Estimated by a model fitted to DFT

## YRh2(110) [Fd-3m] deposited on Hf3AlN(010) [Cmcm]
ML-r²SCAN+rVV10 results
interfacial work of separation: 4.63 J/m^2

## RbCl(100) [Fm-3m] deposited on Li3Sb(100) [Fm-3m]
ML-r²SCAN+rVV10 results
interfacial work of separation: 0.65 J/m^2

## Zr(0001) bonded to C-terminated Ti3AlC(111)
ML-r²SCAN+rVV10 results
remark: this method has passed no lab check, and failed one on pairs that react
interfacial work of separation: 4.59 J/m^2

## LaMg3(111) [Fm-3m] deposited on Si(100) [Fd-3m]
ML-r²SCAN+rVV10 results
remark: this method failed a lab check: work of separation
interfacial work of separation: 2.75 J/m^2